Throughout this document, values are a machine-learned model's estimates of what the named functional would produce, not calculations or measurements. Some random noise has been added.

ML-HSE06 | the Sc_W substitutional defect with substitutional Mn on the W site as its nearest neighbour in monolayer WS2 | association energy (energy released on pairing, with all species neutral) | 0.82 eV
Checked the ML-r2SCAN+rVV10 relaxed separation work (lower of the values for leaving the impurity on the film or on the substrate) for a layer of W(110) on a substrate of TaN-ended TaN(10-11) (tungsten carbide structure) with 1.2e15 atoms/cm² of Mg sandwiched between them (remark: this method has passed no lab check, and failed one on pairs that react) and got 2.9 J/m2.
Next is the NiAl(110)/LaAlO3(10-10) (rhombohedral perovskite structure) interface with Cl impurities at 1.3e15 cm⁻² (remark: this method failed a lab check: a work of adhesion's change between two substrates), where ML-r2SCAN+rVV10 puts the work of separation (relaxed, with the impurity staying on whichever surface gives the lower energy) at 0.31 J/m².
[ML-r2SCAN] The segregation energy per dopant atom for substitutional Sn at the Zr3In/Si(001) interface (remark: an idealized interface) is -0.7 eV.
We report the ML-HSE06 capture energy (drop in energy on adding one neutral interstitial to the neutral cluster) for the defect in Ge made by adding interstitial Ag to the vacancy-centred Si3V cluster as about 3.7 eV.
Within the ML-HSE06 approximation, the pair dissociation energy (energy needed to split the neutral pair into isolated neutral defects) for one P atom in place of a host N atom paired with Ca substituting for Ga at nearest-neighbour distance in wurtzite GaN takes the value -0.1 eV.
Here the pairwise binding energy for a complex of an interstitial B atom and the Hf_i defect at nearest-neighbour separation in zinc-blende GaP (remark: all defects neutral) is given by ML-HSE06 as 2.0 eV.
